compound  space group  system  method  remark  result
(001)-oriented CaYCuO₂S surface  Cmcm  from the bulk band edges  ML-r²SCAN  -  ionization potential (IP) 4.3 eV
crystalline Os deposited on a-ZrO₂, with 7 O/nm² at the interface  -  -  ML-r²SCAN  a learned potential made the glass  work of separation with slabs frozen at the interface geometry 1.7 J m⁻²
amorphous copper-nitrogen (55 at.% Cu and 45 at.% N)  -  -  ML-r²SCAN  a learned potential made the glass  ΔE_form 0.5 eV/atom
Al₂Cr₃Ga₃  Cm  -  ML-GGA-PBEsol  -  intrinsic resistivity at 300 K 107 uOhm cm